These calculated values have been blurred a little, so none is exact

crystal & symmetry & case & theory & remark & result \\
\hline
bixbyite In2O3 & Ia-3 & first-neighbour pair formed by the N-on-O substitution and Mo occupying one In site & approximate HSE06 & - & ε(+2/+1) − E_V 1.74 eV \\
bixbyite Y2O3 & - & F_O substitution paired with Si substituting for Y & approximate HSE06 & - & transition level for -1/-2 relative to the VBM 5.16 eV \\
hafnon, HfSiO4 & - & boron atom occupying a silicon site next to an yttrium atom occupying a hafnium site & approximate HSE06 & - & -1/-2 level, VBM-referenced 1.65 eV \\
β-Ga2O3 & - & Mg_Ga substitution beside substitutional C on the O sublattice & approximate HSE06 & the host may rearrange around C_O–Mg_Ga(+3) & transition level above valence band (+3/+2) 2.09 eV \\
wurtzite AlN & P63mc & N_i interstitial & approximate HSE06 & - & position of the +3/+2 level above the VBM 0.48 eV \\
α-quartz SiO2 & - & interstitial H next to interstitial O & approximate HSE06 & - & +1/0 ionization level above the VBM 2.45 eV \\
α-Al2O3 & R-3c & vacancy left by a missing O atom next to a vacant Al site & approximate HSE06 & - & -1/-2 thermodynamic level (from VBM) 4.83 eV \\
HfZrO4 & Pc & N on O's site next to Y on Zr's site, an ordered alloy & approximate HSE06 & - & ε(0/-2) referenced to the valence band edge 2.45 eV \\
fluorite CaF2 & - & oxygen at a fluorine site & approximate HSE06 & the host may rearrange around O_F(+1) & transition level above valence band (+1/0) 2.05 eV \\
4H-SiC & - & complex of a B atom occupying a C site and a vacancy on the Si site & approximate HSE06 & B_C–v_Si(-2) can rearrange into a lower defect; B_C–v_Si can rearrange into a lower defect & -2/-3 level, VBM-referenced 2.6 eV \\
monoclinic HfO2 & - & calcium at a hafnium site paired with a zirconium atom occupying a hafnium site & approximate HSE06 & the host may rearrange around Ca_Hf–Zr_Hf(0) & position of the 0/-2 level above the VBM 1.42 eV \\
orthorhombic Si2N2O & - & Al at a Si site paired with C on the N site & approximate HSE06 & - & position of the -1/-2 level above the VBM 3.99 eV \\